Approximate values from a learned model for real and hypothetical materials (not first-principles results).

Task: estimate the ML-r2SCAN+rVV10 result for amorphous Sb0.8H0.2 (density 2.263 g/cm³) (remark: a learned potential made the glass).
Answer: average bond length d_avg 2.536 angstrom

Q: What does ML-r2SCAN+rVV10 give for amorphous Sb52W42In6 oxide (remark: a learned potential made the glass)?
A: The average bond length d_avg is 1.955 angstrom.